A fitted model's guesses for possibly hypothetical materials

crystal, space group, system, functional, solution energy E_sol (elemental solute reference) [eV]
Cr, "Im3̄m, No. 229", dilute Zr solute, ML-DFT (r2SCAN), 1.79
Sc, "Im3̄m, No. 229", dilute Sn solute, ML-DFT (r2SCAN), -1.81
beta-W, -, dilute La solute, ML-DFT (r2SCAN), 5.23
Zn, "I4/mmm, No. 139", dilute Ag solute, ML-DFT (r2SCAN), 0.28